Machine-learning estimates, not calculations

Within estimated r2SCAN+rVV10, R-3m PtCoO2(0001) on Im-3m Ir3Ge7(110) is found to have an interfacial work of separation of 4.69 J/m^2.
MgB2 (10-11) on ZrSi2 (001) was studied in estimated r2SCAN+rVV10, where its interfacial work of separation equals 2.29 J/m^2.
Within estimated r2SCAN+rVV10, Ag2GeS3 (100) on OsSb2 (101) is found to have an interfacial work of separation of 0.97 J/m^2.
Tl2PtCl6 (100) on CdTe (110) was studied in estimated r2SCAN+rVV10, where its interfacial work of separation equals 0.37 J/m^2.
NdSe (100) on Ni3Sn4 (100) was studied in estimated r2SCAN+rVV10, where its interfacial work of separation equals 2.01 J/m^2.
Within estimated r2SCAN+rVV10, Nd2O2Se (0001) on CaAgP (0001) is found to have an interfacial work of separation of 0.89 J/m^2.
P63/mmc C(0001) on I4/mcm Zr2Si(101) was studied in estimated r2SCAN+rVV10, where its interfacial work of separation equals 1.05 J/m^2.
Within estimated r2SCAN+rVV10, I4/mcm Ta5Ge3(110) on P-3m1 La2O3(0001) (remark: this method failed a lab check: work of separation) is found to have an interfacial work of separation of 2.21 J/m^2.
Mo3Si (110) on Ti (0001) was studied in estimated r2SCAN+rVV10, where its interfacial work of separation equals 5.22 J/m^2.
Within estimated r2SCAN+rVV10, InTe (111) on SrTl (111) is found to have an interfacial work of separation of 1.27 J/m^2.
Within estimated r2SCAN+rVV10, NdSb (100) on NiTe2 (0001) is found to have an interfacial work of separation of 0.83 J/m^2.
P63/mmc Er(10-11) on Pnma Pt2Ge3(100) was studied in estimated r2SCAN+rVV10, where its interfacial work of separation equals 3.91 J/m^2.